Surrogate-model predictions

Calculations on a half-Heusler LiZnP(110)/tetragonal MnF2(100) stack with ML-estimated r2SCAN+rVV10 yield an interface separation energy of 0.8 J/m2.
With ML-estimated r2SCAN+rVV10, we obtain for Fd-3m Bi2Ir2O7(100) on Fd-3m MgCu2(110) an interface separation energy of 2.9 J/m2.
Calculations on Fm-3m Mg2Si(110) on I-42d AgGaTe2(110) with ML-estimated r2SCAN+rVV10 yield an interface separation energy of 1.4 J/m2.
Calculations on a tetragonal Sr2TiO4(001)/rock-salt LiI(100) stack with ML-estimated r2SCAN+rVV10 yield an interface separation energy of 0.4 J/m2.
Calculations on a cubic YIr2(111)/antifluorite Rh2P(111) stack with ML-estimated r2SCAN+rVV10 yield an interface separation energy of 3.1 J/m2.
Calculations on an α-Ti3AlC2(0001)/L12 CuAu3(110) stack with ML-estimated r2SCAN+rVV10 yield an interface separation energy of 4.1 J/m2.
With ML-estimated r2SCAN+rVV10, we obtain for a cubic PbTe(111)/cubic BaSnO3(110) stack an interface separation energy of 0.5 J/m2.
Calculations on a tetragonal V3B2(100)/hexagonal SrAs(10-10) stack with ML-estimated r2SCAN+rVV10 (remark: this method failed a lab check: work of separation) yield an interface separation energy of 2.4 J/m2.
Calculations on the interface between Y(0001) and NaF(110) (rock salt structure) with ML-estimated r2SCAN+rVV10 (remark: this method failed a lab check: a work of adhesion's change between two substrates) yield a work of interfacial separation per unit area of 0.9 J/m2.
Calculations on a tetragonal Ca3BN3(110)/α-SeO2(100) stack with ML-estimated r2SCAN+rVV10 yield an interface separation energy of 1 J/m2.
Calculations on a hexagonal Be(10-10)/orthorhombic CaH2(011) stack with ML-estimated r2SCAN+rVV10 (remark: this method failed a lab check: work of separation) yield an interface separation energy of 1.5 J/m2.
Calculations on I4/mcm Nb5Si3(110) on Fm-3m Pt(111) with ML-estimated r2SCAN+rVV10 yield an interface separation energy of 5.2 J/m2.